Rough figures, taken from calculations and perturbed at random.

Approximate HSE06 puts the shift of the band offsets (In0.25Ga0.75N less GaN) for the Al-on-Ga or Al-on-In substitutional defect at the interface of In0.25Ga0.75N on (0001) GaN (2.85×10¹⁴ atoms/cm²) at 0.03 eV.
Note on O as an interstitial at the interface of Si0.5Ge0.5 on Si(111) (0.65×10¹⁴ per cm²) (remark: the alloy is an ordered stand-in): shift of the band offsets (Si0.5Ge0.5 less Si) with approximate r²SCAN is -0.04 eV.
This section concerns Cl as an interstitial at the interface of Al0.25Ga0.75As on GaAs(001) (1.56×10¹⁴ per cm²), whose shift of the band offsets (Al0.25Ga0.75As less GaAs) in approximate HSE06 is about 0.1 eV.
Here the shift of the band offsets (In0.5Al0.5P less In0.5Ga0.5P) for Sc in place of Al, Ga or In at the interface of In0.5Al0.5P on In0.5Ga0.5P(001) (1.55×10¹⁴ per cm²) is given by approximate HSE06 as 0.01 eV.
The value we adopt for the approximate HSE06 shift of the band offsets (Al0.25Ga0.75As less GaAs) of interstitial Cl at the Al0.25Ga0.75As/GaAs(001) interface (1.56×10¹⁴ atoms/cm²) is about 0.03 eV.
Using approximate r²SCAN, we find that the shift of the band offsets (Al0.5Ga0.5As less GaAs) for B in place of Al or Ga at the interface of Al0.5Ga0.5As on GaAs(001) (0.78×10¹⁴ per cm²) is about 0.01 eV.
Approximate r²SCAN puts the shift of the band offsets (InAs less GaSb) for interfacial Ga-site Al in the InAs/GaSb(001) heterostructure (0.66×10¹⁴ atoms/cm²) at 0.01 eV.
Approximate HSE06 shift of the band offsets (In0.25Ga0.75As less GaAs) for the Fe-on-Ga or Fe-on-In substitutional defect at the interface of In0.25Ga0.75As on (001) GaAs (1.56×10¹⁴ atoms/cm²): 0.0 eV.
[approximate HSE06] The shift of the band offsets (InAs less GaSb) for interfacial Ga-site B in the InAs/GaSb(001) heterostructure (1.33×10¹⁴ atoms/cm²) is 0.00 eV.
[approximate HSE06] The shift of the band offsets (Ge less Si) for the Ge/Si(001) heterostructure with an interfacial Ge or Si atom replaced by Sn (1.69×10¹⁴ atoms/cm²) is about -0.01 eV.
